Estimates, from a fitted model

ML-estimated bulk modulus [GPa]
NaGaSi3O8 59
As2TeI 29.7
Na3BH6 18.8
Ce5Pd2Cl12 35.3
Cd0.94As0.06 49.8
Na1.25Rb0.75SO4 36.7
PrFe4Si12 149
CaCu0.08H3.92SO6 41.8